Neural-network predictions for real and hypothetical materials:

Q: What does ML-r²SCAN+rVV10 give for Ba2SrGeTe4 [P2/m]?
A: The Debye temperature (ΘD) is 196 K.

Task: estimate the ML-r²SCAN+rVV10 result for Rh(111) in contact with Mg-terminated KMgF3(001) (remark: this method failed a lab check).
Answer: min(W_sep, 2γ_metal) 0.59 J/m2